{"compound": "monoclinic In2Na2S6Si", "space_group": "#9", "method": "ML-r2SCAN meta-GGA", "highest polar longitudinal frequency [cm-1]": 572}
{"compound": "monoclinic CoMgO2", "space_group": "#11", "method": "ML-r²SCAN+U and HSE06", "highest polar longitudinal frequency [cm-1]": 664}
{"compound": "trigonal Cs2Hg9Mg3Te13", "space_group": "#147", "method": "ML-r²SCAN+rVV10 and r²SCAN", "highest polar longitudinal frequency [cm-1]": 289}
{"compound": "BaLaAgTe2Se", "space_group": "Cmcm", "method": "ML-r²SCAN+rVV10 and r²SCAN", "highest polar longitudinal frequency [cm-1]": 177}